Surrogate-model predictions

compound	symmetry	system	method	remark	result
bixbyite In2O3	Ia-3	Lu on In's site next to S on O's site	ML-predicted HSE06	shallow levels aren't counted	trap level E_t − E_v (+6/+4) 0.67 eV
rhombohedral AlLaO3	-	Ni_Al-Si_Al	ML-estimated HSE06	shallow levels aren't counted	trap level E_t − E_v (+1/0) 1.47 eV
4H-CSi	P6_3mc, No. 186	B_C-Sr_Si	ML-HSE06	shallow levels aren't counted	trap level E_t − E_v (0/-1) 1.33 eV
baddeleyite (O2Zr)	-	Mg_Zr-W_Zr	estimated HSE06	shallow levels aren't counted	trap level E_t − E_v (-1/-2) 3.98 eV
alpha-quartz O2Si	P3_221, No. 154	Ba_Si-Ga_Si	ML-predicted HSE06	shallow levels aren't counted	trap level E_t − E_v (0/-1) 2.22 eV
anatase (O2Ti)	-	C_O-Sr_Ti	ML-HSE06	shallow levels aren't counted	trap level E_t − E_v (0/-1) 3.36 eV
monoclinic HfO2	P2_1/c, No. 14	In_Hf-La_Hf	surrogate HSE06	shallow levels aren't counted	trap level E_t − E_v (0/-2) 1.31 eV
h-BN	-	V_B-Ni_i	surrogate HSE06	shallow levels aren't counted	trap level E_t − E_v (0/-1) 2.11 eV
diamond cubic Si	Fd-3m	interstitial N next to interstitial vanadium (V, which isn't a vacancy)	ML-HSE06	shallow levels aren't counted	trap level E_t − E_v (+1/0) 0.7 eV
alpha-quartz GeO2	P3_121, No. 152	Ag_Ge-Ga_Ge	ML-predicted HSE06	shallow levels aren't counted	trap level E_t − E_v (0/-1) 1.73 eV
AsGa	-	Ti_Ga-Na_i	surrogate HSE06	shallow levels aren't counted	trap level E_t − E_v (+2/+1) 0.34 eV
β-Ga2O3	-	Mo_Ga-Li_i	estimated HSE06	shallow levels aren't counted	trap level E_t − E_v (+4/+3) 1.05 eV
cubic O3Y2	-	Co_i-H_i	estimated HSE06	shallow levels aren't counted	trap level E_t − E_v (+3/+2) 1.96 eV
GaN	-	Ag_Ga-Sc_Ga	estimated HSE06	shallow levels aren't counted	trap level E_t − E_v (0/-1) 0.91 eV
zinc-blende SiGe	F-43m	C on Si's site next to Se on Ge's site, an ordered alloy	estimated HSE06	shallow levels aren't counted	trap level E_t − E_v (+1/0) 0.52 eV
alpha-CaF2	-	Cl_F-Be_i	estimated HSE06	shallow levels aren't counted	trap level E_t − E_v (+3/+2) 0.67 eV